# Machine-learning estimates for real and hypothetical materials

Hf5K4O12 in P-3m1, trigonal; ML-r2SCAN meta-GGA; band gap pressure coefficient: -8 meV/GPa